# Estimates from a network trained on simulations for known or invented materials

ML-DFT-r2SCAN run on IrScPa (space group P-62m), (10-10) surface finished: surface energy σ = 1.56 J m-2
ML-r²SCAN+rVV10 run on Y3CdN (space group Pm-3m), neutral N vacancy, N-rich finished: E_f = 4.75 eV
ML-r²SCAN+rVV10 run on Al3Sc(111) bonded to TaN(110) (rock salt type) (remark: this method failed a lab check) finished: separation work = 3.21 J m-2
ML-r²SCAN+rVV10 run on Ga7Au2In (space group I4/mmm) finished: modulus of rigidity = 15.2 GPa
ML-DFT-r2SCAN run on Zn6RhLa2 (space group R-3m), (01-12) surface finished: work function = 3.27 eV
ML-DFT-r2SCAN run on amorphous SiO2/Y3Hf interface (remark: a learned potential made the glass; this method failed a lab check) finished: EWF = 3.22 eV
ML-DFT-r2SCAN run on a-Hf0.69Sn0.31O2 (remark: a learned potential made the glass) finished: zero-frequency dielectric constant = 17.4
ML-r²SCAN+rVV10 with HSE06 band edges run on 1L-HfS2 in contact with Co(10-10) (remark: this method failed a lab check) finished: E_c − E_F at the interface = 0.37 eV
ML-DFT-r2SCAN run on a-B–N–H (54 at.% B, 22 at.% N and 24 at.% H, 2.272 g/cm3) (remark: a learned potential made the glass) finished: zero-frequency dielectric constant = 8.7
ML-DFT-r2SCAN run on CsC4O2N2H3S (space group C2/m) finished: direction-averaged phonon thermal conductivity of the isotopically pure crystal at 300 K from the Boltzmann transport equation with r2SCAN = 0.89 W/m-K
ML-DFT-r2SCAN run on AlGaN2(0001)–ScNi2Ga interface finished: areal energy density of the interface = 0.39 J m-2
ML-r²SCAN+rVV10 run on Rb2Ca2Co4Po5Ir4 (space group P4/mmm) finished: estimated band gap = 0.00 eV